MgBe2Se3 (Imm2) by ML-r2SCAN+rVV10 (remark: without LO-TO splitting) → highest optical phonon frequency at Γ 517 1/cm
O6Pb2Ti (P6_3/mmc) by ML-HSE06 (remark: without LO-TO splitting) → highest optical phonon frequency at Γ 705 1/cm
In0.4375Al0.1875Ga0.375As0.5Sb0.5/In0.9375Al0.0625As0.6875Sb0.3125 on GaAs(001) by ML-HSE06+SOC (remark: this method failed a lab check) → hole barrier from the first layer into the second layer 0.0 eV
Al0.5625Ga0.4375As0.9375P0.0625/Al0.875Ga0.125As0.8125P0.1875 on GaAs0.6875Sb0.3125(001) by ML-HSE06+SOC (remark: this method failed a lab check) → hole barrier from the first layer into the second layer 0.2 eV